Estimates, from a fitted model

entry: Mn0.92Mg0.08GeO3 (R-3, rhombohedral) | ML-estimated lattice constant a | 5.833 Å
The ML-estimated lattice constant a of ReGdSO (space group P4/nmm, tetragonal) takes the value 2.828 angstroms.
The material of interest, Yb0.94Lu0.06H4N2 (I41/amd), has an ML-estimated in-plane lattice constant of 5.605 angstroms.
Correction: the ML-estimated lattice constant a of Mn0.03Ni0.97Bi0.05Sb0.77As0.18S (P213, cubic) is 7.69 Å.